Estimated by a model fitted to DFT

Formula  Symmetry  Case  Functional  Remark  Result
BAs  F-43m  interstitial Au diffusion, zinc-blende, charge -1  estimated HSE06  -  energy barrier for diffusion (excluding formation) 1.47 eV
sinoite (Si2N2O)  -  complex of an interstitial Na atom and the B_Si substitutional defect at nearest-neighbour separation  estimated HSE06  -  binding energy of the 0 complex 1.19 eV
CaF2  Fm-3m  In occupying one Ca site in the first coordination shell of C substituting for F  ML-HSE06  shallow levels aren't counted  +6/+4 level below the conduction band minimum 6.59 eV
α-Al2O3  -  Zr on the Al site next to a Be interstitial  ML-HSE06  -  binding energy in the neutral charge state 1.36 eV